Output of a DFT surrogate for possibly hypothetical materials:

ML-r2SCAN+rVV10 with HSE06 band edges predicts that PbF2(110) (Fm-3m) grown on Si(110) (Fd-3m) has a valence offset (film less substrate) of -3.12 eV.

ML-HSE gives trigonal AgCl6Ir (P3) an estimated band gap of 0.28 eV.

ML-r²SCAN predicts that rhombohedral KNaO6TaW (R3m) has a resistivity at 300 K of 19.9 μΩ cm.

ML-r²SCAN predicts that orthorhombic La2O15Pb5S (Aea2) has a bulk modulus of 85 GPa.

an ML model of a dielectric-dependent hybrid+SOC predicts that the NaTaO3/Sr0.5Ba0.5TiO3 heterojunction, coherently strained to (001)-oriented CaZr0.75Ti0.25O3 (remark: this method failed a lab check) has a hole barrier from the first layer into the second of -0.49 eV.

ML-r2SCAN+rVV10 with HSE06 band edges predicts that AgScSe2(0001) (P-3m1) grown on Sb2Te2Se(0001) (R-3m) has a valence offset (film less substrate) of 0.45 eV.

ML-r²SCAN gives trigonal Ba2O12Te3Zn (P-31m) a bulk modulus of 91 GPa.

ML-r2SCAN+rVV10 gives Ba3TlS4Cl (Pnma) (at 300 K) an isotopically pure lattice thermal conductivity of 0.77 W/(m K).

ML-r2SCAN+rVV10 predicts that a neutral Li vacancy in Li4HfTe4 (P-43m) (Li-rich) has a formation energy of 2.73 eV.

ML-r2SCAN, quasi-harmonic to first order predicts that tetragonal GaSbTa (P4/nmm) has a mean linear thermal expansion at 300 K by r2SCAN of 9.2 10⁻⁶/K.

ML-HSE gives nitrogen substituting for sulfur (N_S) in monoclinic Ge2S6Sn (C2/c) (remark: further charges may be stable) a transition level above valence band (0/-1) of 0.97 eV.

ML-HSEsol gives monoclinic ordered Mg0.25Cd0.75SiSb2 (Cc) an electronic permittivity of 12.6.

ML-HSE predicts that rhombohedral lanthanum chromium oxide(11-20) surface (R3m) (from the bulk band edges) has an ionization potential of 6.12 eV.

ML-r2SCAN+rVV10 predicts that monolayer MoSSe (S side down) on As(0001) has a unrelaxed work of separation of 0.28 J/m².

ML-HSE predicts that YO(NO3) (Aem2) has an electronic permittivity of 2.89.

ML-r2SCAN+rVV10 predicts that a-Si0.52Al0.33Mg0.15O1.685 (remark: a learned potential made the glass) has a density of 2.61 g/cm³.

ML-r²SCAN predicts that rhombohedral Bi4Ir (R-3m) has a resistivity at 300 K of 63 μΩ cm.

ML-r2SCAN with HSE06's shift predicts that Zr0.88Mg0.07Ga0.05 metallic glass (remark: a learned potential made the glass; this method failed a lab check) has an estimated Tauc gap of 2.51 eV.

ML-r²SCAN predicts that a neutral nitrogen vacancy (V_N) in tetragonal CaCuN (P4_2/mmc) (N-rich) has a formation energy of 2.65 eV.

ML-r²SCAN gives tetragonal Ag2Au5Zn (I4/mmm) a plasma frequency of 7.65 eV.

ML-r2SCAN+rVV10 gives Fm-3m SrTe(100) on Pn-3m SiC2N4(100) (remark: this method failed a lab check) a work of separation of 0.80 J/m².

ML-r2SCAN+rVV10 predicts that a two-layer Ca(SH)2 slab (remark: this method failed a lab check) has a work of separation of 0.288 J/m².

ML-rev-vdW-DF2 gives triclinic B3CsMg4N6 (P-1) an estimated band gap of 2.38 eV.

ML-r2SCAN+U predicts that orthorhombic MgMoO3 (Cmcm) (remark: without LO-TO splitting) has a highest zone-center phonon of 759 cm-1.